{"compound": "nickel cadmium iridium oxide Ni2CdIrO6", "space_group": "C2/m, #12", "method": "ML-r2SCAN", "m_h [m₀]": 2.24}
{"compound": "GaAs/In0.375Al0.625As0.6875P0.3125 interface on GaSb(001)", "method": "ML-HSE06 + SOC", "remark": "this method failed a lab check", "conduction band offset ΔE_c (positive if lower in GaAs) [eV]": 0.67}
{"compound": "silver cobalt tin sulfide Ag2CoSnS4", "space_group": "Pc, #7", "method": "ML-r2SCAN", "heat of formation [eV atom⁻¹]": -0.37}
{"compound": "glassy Y0.48Al0.19B0.17Sr0.16O0.57N0.57", "method": "ML-r2SCAN+rVV10", "remark": "a learned potential made the glass", "mass per unit volume [g/cm3]": 4.35}
{"compound": "CsEr(SeO3)Cl2", "space_group": "P21/c", "method": "ML-r2SCAN", "remark": "without LO-TO splitting", "highest optical phonon frequency at Γ [cm-1]": 859}
{"compound": "(0 0 1)-oriented Co24Sn3Ir4Rh8W2 surface", "space_group": "C222, #21", "method": "ML-r2SCAN", "WF [eV]": 4.69}
{"compound": "CdSe/GaSb interface on InP(001)", "method": "ML-HSE06 + SOC", "remark": "this method failed a lab check", "valence band offset ΔE_v (positive if lower in GaSb) [eV]": -1.55}
{"compound": "hexagonal Tm (0001)/α-B6O (0001) stack", "method": "ML-r2SCAN+rVV10", "remark": "this method failed a lab check", "work per unit area to separate the interface into two free surfaces [J/m^2]": 4.29}
{"compound": "P-6m2 WC(11-20) on P63mc AlN(11-20), fit 2", "method": "ML-r2SCAN+rVV10 with HSE06 band edges", "remark": "this method failed a lab check", "Φ_Bn [eV]": 2.43}
{"compound": "Os3BN", "space_group": "P6_3/mcm, #193", "method": "ML-r2SCAN", "bulk modulus [GPa]": 367}
{"compound": "Tl2GeTe4", "space_group": "R3, #146", "method": "ML-r2SCAN+rVV10", "bulk modulus [GPa]": 19.6}
{"compound": "interface between Na (110) and NaCl (001)", "method": "ML-r2SCAN+rVV10", "remark": "this method failed a lab check", "reversible work per unit area to separate the interface into two free surfaces [J/m^2]": 0.19}
{"compound": "PdBi2/monolayer PtTe2 junction", "method": "ML-r2SCAN+rVV10", "W_ad (unrelaxed) [J/m^2]": 0.46}
{"compound": "Al0.6875Ga0.3125P/In0.5Al0.5P on GaAs(001)", "method": "ML-HSE06 + SOC", "remark": "this method failed a lab check", "valence band offset ΔE_v (positive if lower in In0.5Al0.5P) [eV]": 0.07}
{"compound": "Ta15Re2W2Au2 intermetallic", "space_group": "Pm-3, #200", "system": "(1 0 0)-oriented surface", "method": "ML-r2SCAN", "γ_surf [J/m^2]": 3.01}
{"compound": "InMgCuZn", "space_group": "F-43m", "method": "ML-r2SCAN", "bulk modulus [GPa]": 75}